Estimates for ideal, clean interfaces

Fm-3m TiN(100) on P4/mbm RbAlF4(100) | estimated r²SCAN+rVV10 (remark: this method failed a lab check: work of separation) | ideal work of separation: 0.57 J/m²
BaF2(110)/B6P(10-11) stack | estimated r²SCAN+rVV10 | ideal work of separation: 1.6 J/m²
PaIr3(111)/WSe2(0001) stack | estimated r²SCAN+rVV10 (remark: this method failed a lab check: work of separation) | ideal work of separation: 1.24 J/m²
SmRh(111)/LaPd3(100) stack | estimated r²SCAN+rVV10 | ideal work of separation: 3.32 J/m²
MoN(10-10)/Bi2GeO5(100) stack | estimated r²SCAN+rVV10 (remark: this method failed a lab check: work of separation) | ideal work of separation: 1.62 J/m²
MoSi2(001)/SrGa4(112) stack | estimated r²SCAN+rVV10 | ideal work of separation: 2.09 J/m²
Ce(111)/ZnF2(110) | estimated r²SCAN+rVV10 (remark: this method failed a lab check: a work of adhesion's change between two substrates) | ideal work of separation: 1.64 J/m²
HoMg(100)/Ca4Bi2O(001) stack | estimated r²SCAN+rVV10 (remark: this method failed a lab check: work of separation) | ideal work of separation: 1 J/m²
Ca(001)/TaN-ended tungsten carbide-structured TaN(10−11) | estimated r²SCAN+rVV10 (remark: this method has passed no lab check, and failed one on pairs that react) | ideal work of separation: 2.64 J/m²
I4/mmm OsAl2(001) on Cmcm CaSO4(010) | estimated r²SCAN+rVV10 | ideal work of separation: 0.86 J/m²
Nb(110)/NbN(110) | estimated r²SCAN+rVV10 (remark: this method has passed no lab check, and failed one on pairs that react) | ideal work of separation: 4.13 J/m²
CoPt(100)/ilmenite-type CaSnO3(10-14) stack | estimated r²SCAN+rVV10 (remark: this method failed a lab check: work of separation) | ideal work of separation: 1.58 J/m²
Sr2SnS4(010)/NaAlF4(010) stack | estimated r²SCAN+rVV10 | ideal work of separation: 0.37 J/m²
PtSb(10-11)/Al(111) stack | estimated r²SCAN+rVV10 | ideal work of separation: 2.62 J/m²
Pt2B(10-10)/Mg4Ta2O9(0001) stack | estimated r²SCAN+rVV10 (remark: this method failed a lab check: work of separation) | ideal work of separation: 0.97 J/m²
NiF2(101)/TiO2(101) [I4_1/amd] stack | estimated r²SCAN+rVV10 | ideal work of separation: 0.76 J/m²